Rough figures, taken from calculations and perturbed at random

- baddeleyite-type hafnia, complex formed by a Ba-on-Hf substitution and a S-on-O substitution: approximate HSE06 pairing energy (Ba(Hf)^-2 + S(O)^0 → (Ba(Hf)-S(O))^-2, positive = bound) 0.44 eV